RuCaB₄ (space group Pbam) by ML-DFT-r2SCAN => bulk modulus 207 GPa
Pt₆Ir₂Mo (space group P-31m) by ML-DFT-r2SCAN => bulk modulus 295 GPa
Cs8K3Rb10Sc3Cl30 (space group R3m) by ML-r2SCAN+rVV10 => bulk modulus 16.5 GPa
HgTl₂O₄ (space group C2/m) by ML-DFT-r2SCAN => bulk modulus 89 GPa
Cr₄Ge₃ (space group C2/m) by ML-r2SCAN+rVV10 => bulk modulus 93 GPa
Zr₂ScP₃ (space group R3) by ML-DFT-r2SCAN => bulk modulus 127 GPa
AuPd₄Cu₉Mg₃Sr₆ (space group Amm2) by ML-DFT-r2SCAN => bulk modulus 56 GPa
CuHf₂₁LaN₁₂ (space group Imm2) by ML-DFT-r2SCAN => bulk modulus 186 GPa
HfIn₃Fe₃CoO₁₂ (space group P6₃mc) by ML-r2SCAN+U+rVV10 => bulk modulus 190 GPa
MgPtZr₂ (space group Amm2) by ML-DFT-r2SCAN => bulk modulus 109 GPa
Hg₄B₂Se₃S₄ (space group Pmm2) by ML-r2SCAN+rVV10 => bulk modulus 49.9 GPa
Ag2Co2F7 (space group I41/amd) by ML-r2SCAN+U => bulk modulus 94 GPa
ordered SrIn₂.₅Ga₁.₅ (space group P-4m2) by ML-DFT-r2SCAN => bulk modulus 46.5 GPa
C₁₃H₁₆O₄ (space group P-1) by ML-r2SCAN+rVV10 => bulk modulus 12.7 GPa
Sn₂Mn₂SrBa₂Se₈ (space group P31m) by ML-r2SCAN+rVV10 => bulk modulus 36.9 GPa
LiTeBi (space group P-62m) by ML-DFT-r2SCAN => bulk modulus 30.0 GPa
Zn₃Ag₂F₈ (space group Cm) by ML-DFT-r2SCAN => bulk modulus 57 GPa
In₂O (space group P-3m1) by ML-DFT-PBEsol => bulk modulus 49.3 GPa
Al₂SrS₃ (space group C2/m) by ML-DFT-r2SCAN => bulk modulus 40.3 GPa
PdTiSi (space group F-43m) by ML-DFT-r2SCAN => bulk modulus 156 GPa
Pd₈Ni₇Al₇Y₆ (space group Cmmm) by ML-DFT-r2SCAN => bulk modulus 127 GPa
Y₃Au₂Rh (space group P4/mmm) by ML-DFT-r2SCAN => bulk modulus 102 GPa
PbNbF7 (space group P21/m) by ML-DFT-r2SCAN => bulk modulus 44.1 GPa
Y₄Sb₃Te (space group Cmmm) by ML-DFT-r2SCAN => bulk modulus 64 GPa